Values estimated by a neural network (not simulated directly).

Ir2Cr4Si5 (Ibam, no. 72), neutral Si vacancy defect, Si-rich regime / ML-r2SCAN / defect formation energy: 1.49 eV
LiCuS (P63/mmc, no. 194), neutral Cu vacancy defect, Cu-rich regime / ML-r²SCAN+rVV10 / defect formation energy: -0.35 eV
YCuP2 (P4/nmm, no. 129), neutral Cu vacancy defect, Cu-rich regime / ML-r2SCAN / defect formation energy: 0.60 eV
Ba8Te3Se2S3 (I4mm), neutral S vacancy, S-rich / ML-r2SCAN / defect formation energy: 5.00 eV